ML estimates for known or invented materials (not calculations)

Calculations on NaRh₂O₄ (Pnma) with ML-r²SCAN yield a reflectivity for light of wavelength 450 nm of 30.2 %. Calculations on MgY₂HfO₆ (R3) with ML-r²SCAN yield a mh* along c of 4.0 m_0. Calculations on a vacant In site (VIn) in RbHg₂InSe₄ (Cm) (at the chemical potential limit most favorable to the defect) with ML-r²SCAN+rVV10 with HSE06 band edges (remark: further charges may be stable) yield a charge-state -1 formation energy (EF at the VB maximum) of 2.03 eV. Calculations on CsBSe₃ (P2₁/c) with ML-r²SCAN yield a polaronic electron mass of 3.14 m_0. With ML-r²SCAN, we obtain for CaScVGeIr (P4̄2m) an ε″(633 nm) of 18.0. Calculations on Be(0001) on ZrC(001) (rock salt structure) with ML-r²SCAN+rVV10 yield an equilibrium interfacial distance d0 of 2.09 Å. With ML-r²SCAN, we obtain for Mg(NO₃)₂ (Pa3̄) a bulk-to-shear modulus ratio of 2.57. Calculations on BaLaTaNiO₆ (P1) (300 K) with ML-r²SCAN+U yield a CV/V of 2.57 MJ/(m³ K).